Estimates, from a fitted model

Columns: ML-estimated melting point [K]; ML-estimated bulk modulus K [GPa]
Nd2MgS4 is 1726 69
Ta3H7N2Cl2 is 732 36
InP2AuSe6 is 895 33
YTa is 2009 80
MnSbF7 is 728 15
Fe2.92GeSi0.02Te2 is 1123 44
Pm-3m MnCo is 1769 170
Ti3C is 2144 140
K3BiF6 is 977 28
Cr2Ir is 2076 260
Nd2S2.55Te0.45 is 1912 70
LaGe6 is 935 73
K2Sn3S7 is 1001 26
GdPtAu is 1807 120
Cs7Te3Cl19 is 922 13
VAl is 1846 130
K8CeO6 is 1195 42
La0.998Ce0.002 is 1197 27
O0.05N1.95 is 84.1 2.9
La2C2O7 is 1539 90
C2/m ZnCa2Cl6 is 841 23
aluminium monoselenide is 1375 30
P-3m1 BiBr2 is 598 17
I4/mcm Lu2Ir is 1764 100